Rough figures, taken from calculations and perturbed at random.

[approximate r2SCAN meta-GGA] The E_f^vac for migration of the Ru_Ni–V_Ni pair in nickel is about 1.44 eV.
If you need the metastable (2−/3−) thermodynamic transition level above the valence band edge for an Al–Sr defect pair (Al_Hf–Sr_Hf) in m-hafnium(IV) oxide, approximate PBE0 gives about 2.3 eV.
Here the conduction band offset ΔEc (positive if lower in AlAs0.5Sb0.5) for the interface of AlAs1−xSbx (x = 0.5) with InAs grown on AlAs0.5Sb0.5(001) is given by approximate HSE06 + SOC as about -1.0 eV.
For the valence band offset ΔEv (positive if lower in SiC) for Pnma YCrO3(100) on F-43m SiC(110), the approximate r2SCAN+rVV10 with HSE06 band edges value is -1.6 eV.
For C on N's site next to Ge on Si's site in beta-Si3N4 (P63/m), approximate r2SCAN meta-GGA gives the pairing energy for (C_N–Ge_Si)[+] from C_N[+] + Ge_Si[0] (> 0 is attractive) as 0.07 eV.
If you need the (0/2−) thermodynamic transition level above the valence band edge for a C–O defect pair (C_N–O_N) in boron nitride (#216) (remark: at or just beyond a band edge in HSE06), approximate HSE06 hybrid DFT gives 5.61 eV.
In this work, the metastable (3+/2+) thermodynamic transition level below the conduction band edge for a C–H defect pair (C_O–H_i) in m-zirconium(IV) oxide at the approximate HSE06 hybrid DFT level is 2.48 eV.
